Machine-learning estimates, not calculations

{"compound": "β-gallium sesquioxide", "space_group": "C2/m, no. 12", "system": "pair made of barium substituting for gallium and a missing gallium atom", "method": "ML-predicted HSE06", "E_bind for (Ba_{Ga}-v_{Ga})′′ formed from Ba_{Ga}′ + v_{Ga}′ (isolated defects minus complex) [eV]": 1.21}
{"compound": "romarchite (tin(II) oxide)", "system": "pair made of sulfur substituting for oxygen and strontium substituting for tin", "method": "surrogate HSE06", "E_bind for neutral defects (isolated defects minus complex) [eV]": -0.11}
{"compound": "o-hafnium(IV) oxide", "space_group": "Pca21, no. 29", "system": "pair made of lithium in an interstitial position and nickel in an interstitial position", "method": "surrogate HSE06", "E_bind for (Li_{i}-Ni_{i})• formed from Li_{i}• + Ni_{i}× (isolated defects minus complex) [eV]": 0.22}
{"compound": "zinc-blende ZnSe", "space_group": "F-43m", "system": "C on Zn's site next to Cl on Se's site", "method": "ML-estimated HSE06", "E_bind for (C_{Zn}-Cl_{Se})• formed from C_{Zn}× + Cl_{Se}• (isolated defects minus complex) [eV]": 0.93}
{"compound": "diamond cubic elemental silicon", "space_group": "Fd-3m, no. 227", "system": "pair made of palladium on a lattice site and tellurium on a lattice site", "method": "surrogate HSE06", "E_bind for (Pd_{Si}-Te_{Si})× formed from Pd_{Si}′ + Te_{Si}• (isolated defects minus complex) [eV]": 1.5}
{"compound": "zinc-blende SiGe", "space_group": "F-43m", "system": "Al on Si's site next to Sn on Si's site, an ordered alloy", "method": "ML-estimated HSE06", "E_bind for (Al_{Si}-Sn_{Si})′ formed from Al_{Si}′ + Sn_{Si}× (isolated defects minus complex) [eV]": -0.01}
{"compound": "wurtzite beryllium monoxide", "system": "pair made of germanium substituting for beryllium and sodium substituting for beryllium", "method": "estimated HSE06", "E_bind for (Ge_{Be}-Na_{Be})′′′ formed from Ge_{Be}′′ + Na_{Be}′ (isolated defects minus complex) [eV]": -0.73}
{"compound": "α-gallium mononitride", "system": "pair made of lithium in an interstitial position and vanadium in an interstitial position", "method": "ML-estimated HSE06", "E_bind for (Li_{i}-vanadium_{i})•• formed from Li_{i}• + vanadium_{i}• (isolated defects minus complex) [eV]": -0.1}
{"compound": "α-quartz silicon(IV) oxide", "space_group": "P3221, no. 154", "system": "pair made of sodium substituting for silicon and potassium in an interstitial position", "method": "surrogate HSE06", "E_bind for (Na_{Si}-K_{i})× formed from Na_{Si}′ + K_{i}• (isolated defects minus complex) [eV]": 2.65}
{"compound": "A-lanthanum sesquioxide", "system": "pair made of calcium substituting for lanthanum and lithium substituting for lanthanum", "method": "surrogate HSE06", "E_bind for (Ca_{La}-Li_{La})× formed from Ca_{La}× + Li_{La}× (isolated defects minus complex) [eV]": 0.8}
{"compound": "ZB gallium monoarsenide", "system": "pair made of fluorine substituting for arsenic and silicon substituting for arsenic", "method": "ML-predicted HSE06", "E_bind for (F_{As}-Si_{As})• formed from F_{As}•• + Si_{As}′ (isolated defects minus complex) [eV]": 0.65}
{"compound": "wurtzite zinc monoxide", "system": "pair made of hafnium substituting for zinc and cobalt in an interstitial position", "method": "surrogate HSE06", "E_bind for (Hf_{Zn}-Co_{i})•••• formed from Hf_{Zn}•• + Co_{i}•• (isolated defects minus complex) [eV]": -1.76}
{"compound": "2H-moly disulfide", "space_group": "P63/mmc, no. 194", "system": "pair made of chlorine in an interstitial position and hydrogen in an interstitial position", "method": "ML-predicted HSE06", "E_bind for (Cl_{i}-H_{i})•• formed from Cl_{i}• + H_{i}• (isolated defects minus complex) [eV]": 0}
{"compound": "4H-carborundum", "space_group": "P63mc, no. 186", "system": "pair made of fluorine substituting for silicon and potassium in an interstitial position", "method": "surrogate HSE06", "E_bind for (F_{Si}-K_{i})•• formed from F_{Si}• + K_{i}• (isolated defects minus complex) [eV]": 0.72}
{"compound": "sphalerite-type cadmium(II) telluride", "system": "pair made of sodium substituting for cadmium and tin substituting for cadmium", "method": "estimated HSE06", "E_bind for Fermi level at the valence band maximum (isolated defects minus complex) [eV]": 0.62}
{"compound": "zircon-type hafnium(IV) silicate", "system": "pair made of lanthanum substituting for hafnium and tin substituting for silicon", "method": "ML-HSE06", "E_bind for (La_{Hf}-Sn_{Si})• formed from La_{Hf}• + Sn_{Si}× (isolated defects minus complex) [eV]": -0.01}